# Surrogate-model predictions for real and hypothetical materials

Within ML-DFT (r2SCAN), a (100) slab of orthorhombic Ti3Hf2GeO12 (Cmm2, no. 35) is found to have a surface energy per unit area of 1.05 J/m^2.
Si0.6875Ge0.3125/Si0.5Ge0.4375Sn0.0625 on Si(001) was studied in ML-HSE06 with spin–orbit coupling (remark: this method failed a lab check), where its VBO (Si0.6875Ge0.3125 relative to Si0.5Ge0.4375Sn0.0625) equals -0.35 eV.